# ML estimates for materials that may not exist (not calculations)

When Al2SmOsO6 (P-1) is calculated with ML-r²SCAN, the average electron effective mass is 6.2 mₑ.
We ran ML-r²SCAN on Pm2Eu3Ag3C9 (P63/mmc, no. 194) and found that its bulk modulus B_0 is 82 GPa.
We ran ML-r²SCAN on Nb in dilute solid solution in body-centered cubic titanium and found that its enthalpy of solution from the pure element is 0.28 eV.
When iron on the niobium site in KCu2NbSe4 (Ama2, no. 40) is calculated with ML-r2SCAN+rVV10 with HSE06 band edges (remark: further charges may be stable), the charge-state transition level (+1/0) referenced to the VBM is 0.36 eV.